A machine-learned model estimated all of the following values to approximate the stated functional; they are not calculations or measurements. Some random noise has been added.

We consider a tungsten-on-zinc substitution next to a lithium-on-zinc substitution in ZnSe, for which the ML-predicted DFT-HSE06 pair binding energy (> 0 is attractive) for neutral pair from neutral constituents is 3.1 eV.
Property: interstitial detachment energy (cost of moving the added interstitial far from the cluster, all species neutral); system: the complex formed when interstitial Zn joins a vacancy with two Ga on neighbouring lattice sites in diamond-cubic germanium; ML-predicted DFT-HSE06 value: 3.8 eV.
At the ML-predicted DFT-HSE06 level, the total cluster binding energy for the Sn2TeV cluster in diamond-cubic germanium (Fd-3m) (remark: all defects neutral) is 3.6 eV.
Within ML-predicted DFT-r2SCAN, the segregation energy (negative when the best interface site is more stable than a site inside the semiconductor) for substitutional Zn on the Si site placed at the Pt (fcc)-on-Si(111) interface (remark: an idealized interface) comes to -1.60 eV.
Q: What is the ML-predicted DFT-r2SCAN segregation energy (minimum dopant energy over interface sites minus its energy within the semiconductor) for substitutional As where RhSi (FeSi type) meets Ge(001) (remark: an idealized interface)? A: about -1.1 eV.
